A (010) slab of orthorhombic Ho2Ti3Te6S2 (Cmmm) was studied in ML-r²SCAN+D4, where its electron work function equals 4.80 eV.

Within ML-r2SCAN, a (11-2) slab of monoclinic K2Rh3Te6 (C2/m) is found to have an electron work function of 4.28 eV.

A (001) slab of orthorhombic NbRhGe (Pnma) was studied in ML-r2SCAN, where its electron work function equals 4.30 eV.

A (0001) slab of rhombohedral Rb2HgBiBr2Cl4 (R3m) was studied in ML-r2SCAN, where its electron work function equals 5.07 eV.

The (001) surface of ThZrBi (I4/mmm) was studied in ML-r²SCAN+rVV10, where its electron work function equals 2.87 eV.

Within ML-PBEsol, a (100) slab of monoclinic Se2Cu2GeNbTe6 (C2/m) is found to have an electron work function of 4.94 eV.

Within ML-PBEsol, a (010) slab of orthorhombic TaMoB (Cmcm) is found to have an electron work function of 4.66 eV.

Within ML-r2SCAN, a (102) slab of monoclinic PdPt3Ce4 (P21/m) is found to have an electron work function of 2.92 eV.

A (121) slab of orthorhombic ScMnFe (Imma) was studied in ML-r2SCAN, where its electron work function equals 3.62 eV.

Within ML-PBEsol, a (10-12) slab of hexagonal Pt2Si3 (P63/mmc) is found to have an electron work function of 4.85 eV.

Within ML-r2SCAN, a (10-10) slab of hexagonal Ni5Ge3 (P-62m) is found to have an electron work function of 4.84 eV.

A (111) slab of cubic Nb3Tc (Fm-3m) was studied in ML-r2SCAN, where its electron work function equals 3.71 eV.

A (010) slab of orthorhombic BaY4Ge5 (Cmcm) was studied in ML-r2SCAN, where its electron work function equals 1.76 eV.

Within ML-r2SCAN, a (103) slab of tetragonal KRe2Si2 (I4/mmm) is found to have an electron work function of 3.54 eV.

A (101) slab of tetragonal V6MnFe (I4/mmm) was studied in ML-r2SCAN, where its electron work function equals 3.81 eV.

Within ML-r2SCAN, a (02-21) slab of rhombohedral AlFe6N (R-3) is found to have an electron work function of 4.33 eV.